Machine-learning estimates, not calculations

Compound & Symmetry & System & Method & Result \\
\hline
monoclinic ZrO2 & No. 14 & substitutional silicon on the oxygen site paired with an iron interstitial & ML-hybrid DFT (HSE06) & E_b (positive if bound) for Si_O (q = +6) + Fe_i (q = +1) ⇌ (Si_O–Fe_i) (q = +7) -0.6 eV \\
HfO2 & No. 29 & substitutional sulfur on the oxygen site paired with substitutional tantalum on the hafnium site & estimated hybrid DFT (HSE06) & E_b (positive if bound) for Fermi level at the host's own trapped hole's level -1.14 eV \\